Calculated results with some random noise added

| compound | space group | system | theory | remark | result |
|---|---|---|---|---|---|
| InGaZnO4 | P2/m | Mg_Zn-N_O complex, an ordered alloy | approximate HSE06 | Mg_Zn–N_O(+5) has rearranged away from the named sites; Mg_Zn–N_O(+5) may not be converged; N_O(+5) may not be converged | equilibrium binding energy at the valence band's top -0.89 eV |
| zinc-blende ZnTe | - | In(i) carrying total charge +1 | approximate r2SCAN | The lowest form's or the saddle's largest moves, in the smaller cell and then in HSE06, add up to over 0.8 Å, so HSE06's value is less sure | diffusion barrier (in all three dimensions) 1.05 eV |
| wurtzite ZnO | - | 0 state of vacancy-mediated Ti_Zn (V_Zn partner) | approximate r2SCAN | - | activation energy for migration (within the (0 0 1) plane) 1.35 eV |
| monoclinic HfO2 | P21/c | substitutional Sn on the Hf site adjacent to the Zr_Hf substitutional defect | approximate HSE06 | - | neutral binding energy 0 eV |
| β-Ga2O3 | - | S at a site normally held by O in the first coordination shell of a single N atom replacing O | approximate HSE06 | N_O–S_O(+5) may not be converged; the host may rearrange around N_O–S_O(+5); S_O(+4) may not be converged; the host may rearrange around S_O(+4) | binding energy of the +5 complex 0.89 eV |
| alpha-Al2O3 | - | lanthanum replacing an aluminum atom next to interstitial oxygen | approximate HSE06 | - | energy gain upon La_Al(0) + O_i(0) → La_Al–O_i(0) 0.37 eV |
| C-type Y2O3 | - | interstitial H in the first coordination shell of F at a site normally held by O | approximate HSE06 | - | E(0/-1) − E_VBM 4.94 eV |
| wurtzite GaN | - | Si_Ga-V_N pair | approximate HSE06 | - | +2/+1 level relative to the VBM 2.08 eV |
| W | Im-3m | Pt hopping via vacancies, bcc, on W's site, paired with a vacancy of W | approximate r2SCAN | - | kinetic barrier to long-range diffusion (in all three dimensions) 1.66 eV |
| quartz-type GeO2 | - | substitutional Cl on the O sublattice diffusing with a O vacancy in the +1 charge state | approximate r2SCAN | - | migration energy (along [0 0 1]) 3.13 eV |
| GaSb | F-43m | interstitial P, q = -1, zinc-blende | approximate HSE06 | The final single points moved r2SCAN's barrier by +0.25 eV, so it depends on the k-points, or on which electronic state a run finds | migration barrier (in all three dimensions) 1 eV |
| wurtzite AlN | - | Ca-on-Al substitution immediately neighbouring one Zr atom in place of a host Al atom | approximate HSE06 | - | neutral complex dissociation energy 3.66 eV |
| baddeleyite (ZrO2) | - | oxygen interstitial beside titanium replacing a zirconium atom | approximate HSE06 | - | 0/-2 level, VBM-referenced 1.89 eV |
| C-type Sc2O3 | - | Si on Sc's site next to Si on Sc's site | approximate HSE06 | some electrons of Si_Sc–Si_Sc(-4) may be the host's own | binding energy of the -4 complex 1.39 eV |
| Si-I | - | As on Si's site next to As on Si's site | approximate HSE06 | - | binding energy (positive if they attract) (Fermi level at mid-gap) -1 eV |
| zinc-blende GaAs | - | substitutional B on the Ga sublattice paired with substitutional Ga on the As sublattice | approximate HSE06 | B_Ga–Ga_As can rearrange into a lower defect | binding energy for all-neutral constituents 0.66 eV |